Machine-learning estimates, not calculations

According to ML-HSE06, a complex of Cd substituting for Si and a Li atom at an interstitial site in α-quartz SiO2 has a complex binding energy for total charge +1 of 0.75 eV.
At the estimated HSE06 level, interstitial N as a nearest neighbour of the Ga_Si substitutional defect in zinc-blende SiGe (F-43m) (an ordered alloy) (remark: shallow levels aren't counted) shows a CBM-referenced depth of ε(-1/-2) of 0.09 eV.
At the ML-predicted HSE06 level, N on O's site next to Sr on Al's site in α-Al2O3 shows a binding energy at E_F = the valence band's top of 2.05 eV.
According to ML-predicted HSE06, diffusing Pd interstitials in the +1 charge state in hafnon, HfSiO4 has an energy barrier for diffusion (excluding formation) of 0.4 eV.
At the estimated HSE06 level, a potassium atom at an interstitial site paired with an extra, interstitial lithium atom in zircon (ZrSiO4) shows a pair binding energy for a Fermi level at the valence band's top of -0.21 eV.
At the estimated HSE06 level, a Li_Mg substitution paired with Zr in place of one Mg atom in rock-salt MgO (remark: shallow levels aren't counted) shows a transition level above valence band (0/-1) of 5.99 eV.
According to ML-predicted HSE06, F on N's site next to Sn on Ga's site in wurtzite GaN has a stabilization energy of the pair in F_N(0) + Sn_Ga(+1) → F_N–Sn_Ga(+1) of 1.11 eV.
According to ML-predicted r2SCAN, the +2 state of interstitially diffusing Zr in ZnO (wurtzite) has a migration barrier of 1.08 eV.
According to surrogate HSE06, a complex of an Al_Si substitution and Ge substituting for Si in 3C-SiC has an energy gain upon Al_Si(0) + Ge_Si(0) → Al_Si–Ge_Si(0) of -0.05 eV.
According to ML-estimated r2SCAN, As_i [0] in Si (Fd-3m) (diamond-cubic) has a rate-limiting migration barrier of 0.27 eV.
According to ML-HSE06, Mn substituting for In directly beside N substituting for O in bixbyite In2O3 has a binding energy of the complex formed via Mn_In(0) + N_O(-1) → Mn_In–N_O(-1) of 0.15 eV.
At the estimated HSE06 level, the nearest-neighbour configuration of Mo at a site normally held by Ga and one Ga atom in an interstitial position in monoclinic Ga2O3 shows a charge-neutral pair binding energy of 0.76 eV.
At the ML-predicted HSE06 level, the Ca_Zr-H_i pair in HfZrO4 (Pc) (an ordered alloy) (remark: shallow levels aren't counted) shows a transition level for -1/-3 relative to the VBM of 4.23 eV.
At the ML-estimated HSE06 level, the Be_Ge-V_Ge pair carrying total charge -6 in rutile GeO2 shows a rate-limiting migration barrier of 2.25 eV.
According to ML-r2SCAN, vacancy-mediated Ta_Ga (V_Ga partner) [-2] in GaSb (F-43m) (zinc-blende) has a migration enthalpy of 1.93 eV.
According to estimated HSE06, a complex of magnesium replacing a tungsten atom and phosphorus in place of one tungsten atom in 2H-WS2 has a binding energy of the -3 complex of -0.41 eV.
According to ML-predicted r2SCAN, mobile interstitial Pd carrying total charge +2 in LiTaO3 (rhombohedral) has a migration barrier of 1.91 eV.
At the ML-r2SCAN level, Ti hopping via vacancies in BeO (P63mc) (wurtzite, on Be's site, paired with a vacancy of Be, charge 0) shows a migration energy of 2.31 eV.
At the ML-estimated r2SCAN level, I(i) carrying total charge +1 in zinc-blende BAs shows an energy barrier for diffusion (excluding formation) of 1.87 eV.
At the estimated HSE06 level, a K_i interstitial beside a vacant Ga site in zinc-blende GaAs (remark: shallow levels aren't counted) shows a ε(0/-1) − E_V of 0.13 eV.
According to ML-estimated HSE06, oxygen in place of one carbon atom next to an extra, interstitial lithium atom in cubic diamond (C) (remark: shallow levels aren't counted) has a +1/0 thermodynamic level below the CBM of 3.17 eV.
At the ML-HSE06 level, an iron atom occupying a boron site next to nitrogen in place of one boron atom in hexagonal BN (remark: shallow levels aren't counted) shows a thermodynamic +2/+1 level above the valence band of 0.04 eV.
At the estimated HSE06 level, a complex of chlorine in place of one oxygen atom and molybdenum at a zirconium site in monoclinic ZrO2 (remark: shallow levels aren't counted) shows a CBM-referenced depth of ε(+5/+3) of 5.04 eV.
According to ML-HSE06, an interstitial Na atom and a single Te atom replacing N side by side in 2H-AlN (remark: shallow levels aren't counted) has a transition level for +2/0 relative to the VBM of 4.59 eV.
According to ML-HSE06, C on W's site next to Ge on W's site in 2H-WSe2 (P63/mmc) has a binding energy (positive if they attract) (C_W(-1) + Ge_W(-1) → C_W–Ge_W(-2)) of 0.2 eV.
According to ML-estimated HSE06, tantalum substituting for lanthanum paired with a vacant lanthanum site in rhombohedral LaAlO3 (remark: shallow levels aren't counted) has a E(-1/-2) − E_VBM of 4.43 eV.
At the estimated HSE06 level, Ag substituting for Hf and interstitial Cu on neighbouring sites in o-HfO2 (Pca21) shows a binding energy (positive if they attract) (Fermi level at the conduction band's bottom) of -0.05 eV.
At the ML-r2SCAN level, the +1 state of mobile interstitial Mn in litharge-type SnO shows an activation energy for migration of 0.65 eV.
According to ML-predicted HSE06, Cl on O's site next to a vacancy of O in anatase (TiO2) (remark: shallow levels aren't counted) has a transition level above valence band (+6/+5) of 0.53 eV.
According to estimated HSE06, the Re_La-H_i complex in hexagonal La2O3 (remark: shallow levels aren't counted) has a ε(-1/-2) above the valence band maximum of 4.63 eV.
At the estimated HSE06 level, a complex of boron replacing a tin atom and a zinc atom occupying a tin site in rutile SnO2 (P42/mnm) (remark: shallow levels aren't counted) shows a ε(0/-1) referenced to the valence band edge of 1.14 eV.
At the ML-predicted r2SCAN level, W interstitial, q = 0 in GaP (F-43m) (zinc-blende) shows a hopping barrier for long-range diffusion of 1.22 eV.